Surrogate-model predictions

LiNbO3(11-20)/BaMg2Bi2(0001)
functional: surrogate r²SCAN+rVV10
work per unit area to separate the interface into two free surfaces: 0.99 J m⁻²

Bi2Te3(0001)/GaP(111)B
functional: surrogate r²SCAN+rVV10
work per unit area to separate the interface into two free surfaces: 0.41 J m⁻²

Fd-3m Ge(100) on Cmcm AgCuS(110)
functional: surrogate r²SCAN+rVV10
work per unit area to separate the interface into two free surfaces: 1.61 J m⁻²

NbO(100)/Zr2Si(101)
functional: surrogate r²SCAN+rVV10
work per unit area to separate the interface into two free surfaces: 3.12 J m⁻²